Machine-learning estimates, not calculations

ML-predicted r²SCAN+rVV10 gives La(111) on Zr-ended ZrB2(0001) (aluminium diboride structure) (remark: this method has passed no lab check, and failed one on pairs that react) a W_sep of 2.65 J m-2.
ML-predicted r²SCAN+rVV10 gives hexagonal GaN(11-20) covered by Tb(10-10) (remark: this method failed a lab check: work of separation) a W_sep of 3.05 J m-2.
ML-predicted r²SCAN+rVV10 gives ZrSi(001) covered by ThNi₂(10-11) a W_sep of 3.02 J m-2.
ML-predicted r²SCAN+rVV10 gives cubic C(100) covered by PtGe₂(010) (remark: this method failed a lab check: work of separation) a W_sep of 4.11 J m-2.
ML-predicted r²SCAN+rVV10 predicts that P-3m1 Ti2O(0001) on I222 Ag2BaSnSe4(001) (remark: this method failed a lab check: work of separation) has a W_sep of 2.62 J m-2.
ML-predicted r²SCAN+rVV10 gives cubic GaN(110) covered by TmIn₃(110) (remark: this method failed a lab check: work of separation) a W_sep of 2.14 J m-2.
ML-predicted r²SCAN+rVV10 gives Cu₂CdGeTe₄(001) covered by RuAl(100) (remark: this method failed a lab check: work of separation) a W_sep of 3.26 J m-2.
ML-predicted r²SCAN+rVV10 gives Sb₂S₃(100) covered by Cu₂SnS₃(010) a W_sep of 0.42 J m-2.